Learned estimates of DFT results for materials that may not exist

tetragonal CrMgO₄ (I4₁/a, tetragonal) by ML-DFT-r2SCAN => effective hole mass 3.3 m₀
CdMn3Al2O6(OH)6 (C2/m) by ML-r2SCAN+U+rVV10 => effective hole mass 6.5 m₀
triclinic OsLi₂O₄ (P-1, triclinic) by ML-DFT-r2SCAN => effective hole mass 8.5 m₀
monoclinic HfZn₄S₆ (Cc, monoclinic) by ML-DFT-r2SCAN => effective hole mass 1.28 m₀
triclinic VLiGeO₅ (P-1, triclinic) by ML-r2SCAN+U => effective hole mass 3.7 m₀
orthorhombic GdK₃I₆ (Pmna, orthorhombic) by ML-r2SCAN+rVV10 => effective hole mass 2.96 m₀
Li4TaGaO6 (C2) by ML-DFT-r2SCAN => effective hole mass 2.56 m₀
monoclinic AuSbSO₂F₆ (P2₁/c, monoclinic) by ML-DFT-r2SCAN => effective hole mass 10.9 m₀
LiZnICl2 (Cmcm) by ML-r2SCAN+rVV10 => effective hole mass 1.52 m₀
SrBa(SH)4 (I41/acd) by ML-DFT-r2SCAN => effective hole mass 1.67 m₀
monoclinic InCoCl₆ (C2, monoclinic) by ML-r2SCAN+U+rVV10 => effective hole mass 3.23 m₀
orthorhombic Mo₂CrF₉ (Cmcm, orthorhombic) by ML-r2SCAN+U => effective hole mass 6.4 m₀
monoclinic Mn₂Si₃S₈ (C2/m, monoclinic) by ML-r2SCAN+U => effective hole mass 1.87 m₀
tetragonal MnCs₂F₄ (I4/mmm, tetragonal) by ML-r2SCAN+U => effective hole mass 30.9 m₀
orthorhombic GaLaCaO₄ (Pnma, orthorhombic) by ML-DFT-r2SCAN => effective hole mass 3.4 m₀
triclinic Zn₄Ti₆Ta₂O₂₁ (P1, triclinic) by ML-r2SCAN+rVV10, without spin-orbit coupling, averaged at 300 K, over all directions => avg. mh* 4.3 m₀
orthorhombic GaSr₃Sb₃ (Pnma, orthorhombic) by ML-r2SCAN+rVV10 => effective hole mass 0.43 m₀
monoclinic Zn₃BaO₄ (P2/c, monoclinic) by ML-r2SCAN+rVV10 => effective hole mass 2.03 m₀
hexagonal TiAs₂O₇ (P6₃/m, hexagonal) by an ML model of a calculation of effective masses (r2SCAN on HSE06's structure, without spin-orbit coupling) => avg. mh* 5.6 m₀
BaSnV2O8 (P-3) by ML-r2SCAN+U => effective hole mass 3.8 m₀
ZnCdO2 (P3m1) by ML-r2SCAN+rVV10 => effective hole mass 1.86 m₀
triclinic VTi₂AlO₆ (P-1, triclinic) by ML-r2SCAN+U => effective hole mass 8.1 m₀
triclinic Fr₄GeMoO₇ (P-1, triclinic) by ML-DFT-r2SCAN => effective hole mass 13.5 m₀
PH14C21S5O6 (P-1) by ML-r2SCAN+rVV10 => effective hole mass 5.5 m₀